# Output of a DFT surrogate for possibly hypothetical materials (not simulated directly)

compound  functional  remark  valence offset (film less substrate) [eV]
NdAlO3(01-12) on BP(110)  ML-r²SCAN+rVV10 with HSE06 band edges  4f levels left out  -2.27
R-3m NiBr2(0001) on C2/m Al2O3(100)  ML-r²SCAN+rVV10 with HSE06 band edges  -  0.72
InGaSb2(100) [zincblende (110)] on As2Se3(010)  ML-r²SCAN+rVV10 with HSE06 band edges  -  1.18
MgH2(110) on Bi2Se3(0001)  ML-r²SCAN+rVV10 with HSE06 band edges  -  -1.39
B(11-20) on In5Cl9(10-11)  ML-r²SCAN+rVV10 with HSE06 band edges  -  2.87
tetragonal PbTiO3(210) on Pd3P2S8(0001)  ML-r²SCAN+rVV10 with HSE06 band edges  -  1.49
Pnma SrCaGe(100) on Pmc21 AlGaN2(010) [wurtzite (10-10)]  ML-r²SCAN+rVV10 with HSE06 band edges  -  2.26
SnS(100) on Fe2O3(0001)  ML-r²SCAN+rVV10 with HSE06 band edges  -  1.70